Estimates, from a fitted model

The ML-estimated Debye temperature θ_D shown by Nb<sub>2</sub>V<sub>3.1</sub>C<sub>0.9</sub> is 370 K.

Keep in mind that the ML-estimated Debye characteristic temperature of MoO<sub>7</sub>P<sub>4</sub>S<sub>6</sub>Sr<sub>5</sub> is 257 K.

> what's the room-temperature ML-estimated Debye temperature of cubic CaOs<sub>4</sub>Si<sub>12</sub> (space group Im-3)?
452 kelvin

The ML-estimated Debye temperature of BeH<sub>8</sub>O<sub>8</sub>Se equals 371 kelvin.

Right, the ML-estimated Debye temperature Θ_D of monoclinic MnNa<sub>3</sub>O<sub>2</sub> (space group P2<sub>1</sub>/c) is 365 kelvin.

At room temperature, Ag<sub>2</sub>GeLi<sub>4</sub>MgS<sub>6</sub> has an ML-estimated Debye temperature of 330 K.

The ML-estimated Debye temperature of YbTlAg4 is usually quoted as 180 K.

# ML-estimated Debye temperature θ_D of MgSbSm: 280 kelvin

GdNiTl is known to have a room-temperature ML-estimated characteristic Debye temperature of 217 K.

Room-temperature ML-estimated Debye temperature of CeSn₂Pd₂: 212 K